Compound & Method & Remark & Estimated gap with tail states [eV] \\
\hline
amorphous Al51Si32Y17 oxide & ML-r2SCAN & a learned potential made the glass & 4.48 \\